Zn$_{0.375}$Cd$_{0.625}$S$_{0.5625}$Se$_{0.4375}$/InAlAs (93.75% In) on a (001) GaAs substrate
functional: ML-HSE06+SOC
remark: this method failed a lab check
conduction-band edge of In$_{0.9375}$Al$_{0.0625}$As above that of Zn$_{0.375}$Cd$_{0.625}$S$_{0.5625}$Se$_{0.4375}$: -0.19 eV

GaAsSb (43.75% Sb)/InGaAs (6.25% In) on a (110) InP substrate
functional: ML-HSE06+SOC
remark: this method failed a lab check
conduction-band edge of In$_{0.0625}$Ga$_{0.9375}$As above that of GaAs$_{0.5625}$Sb$_{0.4375}$: -0.39 eV

InAlP (37.5% In)/GaP on a (001) InP substrate
functional: ML-HSE06+SOC
remark: this method failed a lab check
conduction-band edge of GaP above that of In$_{0.375}$Al$_{0.625}$P: -0.19 eV

InAlSb (12.5% In)/In$_{0.1875}$Ga$_{0.8125}$As$_{0.6875}$Sb$_{0.3125}$ on a (110) InAs substrate
functional: ML-HSE06+SOC
remark: this method failed a lab check
conduction-band edge of In$_{0.1875}$Ga$_{0.8125}$As$_{0.6875}$Sb$_{0.3125}$ above that of In$_{0.125}$Al$_{0.875}$Sb: -1.12 eV